Learned estimates of DFT results for known or invented materials

Dy₀.₇La₀.₃O₁.₅/monolayer WSe₂ interface
functional: ML-r2SCAN with hybrid band edges
remark: a learned potential made the glass; this method failed a lab check; 4f levels left out
electron barrier: 2.79 eV

InAs₁₋ₓPₓ (x = 0.25)/Al₀.₅Ga₀.₅As₀.₃₁₂₅Sb₀.₆₈₇₅ heterojunction on a (110) In₀.₆₂₅Al₀.₃₇₅As substrate
functional: ML-HSE06 + spin-orbit coupling
remark: this method failed a lab check
hole barrier from the first layer into the second: -0.32 eV

Si(GeO₃)₂ (P2₁/c), (010) facet
functional: an ML model of the study of adsorption in HSE06 (starting from r2SCAN's structures)
adsorption energy of H2O by HSE06: -1.25 eV

a-Si₁₈.₈Al₁₅.₉Y₁.₄O₆₃.₈
functional: ML-DFT-r2SCAN
remark: a learned potential made the glass
estimated gap with tail states: 4.59 eV

Ba0.5Sr0.5HfO3/PbZr0.5Ti0.5O3 on Sr0.5Ca0.5Hf0.25Sn0.75O3(001)
functional: an ML model of a dielectric-dependent hybrid + spin-orbit coupling
remark: this method failed a lab check
electron barrier from the first layer into the second: -1.49 eV

ZrO₂ with a crystalline VSc overlayer
functional: ML-DFT-r2SCAN
remark: a learned potential made the glass
unrelaxed work of separation: 4.94 J/m²

Cd2TeS (Cm), (010) surface
functional: ML-r2SCAN+rVV10
ionization energy: 5.78 eV

bilayer Sb2Se3
functional: ML-r2SCAN+rVV10
remark: this method failed a lab check
work of separation: 0.302 J/m²